Estimates for ideal, clean interfaces

Formula; Theory; Remark; Result
cubic Ti3AlC(110)/cubic vanadium(110) interface; ML-r2SCAN+rVV10; -; work of interfacial separation 4.55 J/m2
cubic YAg(110)/orthorhombic BaPd(010) interface; ML-r2SCAN+rVV10; -; work of interfacial separation 1.1 J/m2
tetragonal ruthenium dioxide (100)/orthorhombic Ir2Si(001) interface; ML-r2SCAN+rVV10; -; work of interfacial separation 2.35 J/m2
In(101) on Na2O(110) (antifluorite structure); ML-r2SCAN+rVV10; this method failed a lab check: a work of adhesion's change between two substrates; work of separation (WoS) 1 J/m2